Estimated by a model fitted to DFT

Crystal  Symmetry  System  Theory  Migration barrier [eV]
corundum aluminum oxide  R3̄c, no. 167  interstitial Mo (Moᵢ) diffusion, net charge +6  ML-predicted HSE06  4.85
bixbyite indium(III) oxide  Ia3̄, no. 206  interstitial Ta (Taᵢ) diffusion, triply positive  surrogate HSE06  1.81
Sc2O3  Ia-3  Fe migration by the interstitial mechanism, bixbyite, charge +3  estimated r2SCAN  1.53
wurtzite zinc(II) oxide  P6₃mc, no. 186  migration of the Ge_Zn–Va_Zn pair, net charge 0  estimated r2SCAN  1.74
tetragonal zirconium dioxide  P4₂/nmc, no. 137  interstitial vanadium diffusion, net charge 0  ML-estimated r2SCAN  1.97
bulk 2H-molybdenum disulphide  P6₃/mmc, no. 194  interstitial Ta (Taᵢ) diffusion, singly positive  estimated HSE06  1.48
orthorhombic nickel monosilicide  Pnma, no. 62  migration of the N_Si–Va_Si pair  ML-predicted r2SCAN  1.6
wurtzite gallium(III) nitride  P6₃mc, no. 186  migration of the Ni_Ga–Va_Ga pair, net charge -4  surrogate HSE06  2.09
4H-silicon carbide  P6₃mc, no. 186  interstitial Zr (Zrᵢ) diffusion, doubly positive  ML-HSE06  2.35
zinc-blende gallium(III) arsenide  F4̄3m, no. 216  interstitial Al (Alᵢ) diffusion, singly negative  ML-predicted r2SCAN  1.06
rock-salt titanium mononitride  Fm3̄m, no. 225  migration of the Li_Ti–Va_Ti pair  ML-r2SCAN  3.03
zircon-type ZrSiO₄  I4₁/amd, no. 141  migration of the S_O–Va_O pair, net charge 0  estimated HSE06  4.04
zinc-blende aluminum arsenide  F4̄3m, no. 216  migration of the Li_Al–Va_Al pair, net charge -5  ML-r2SCAN  1.7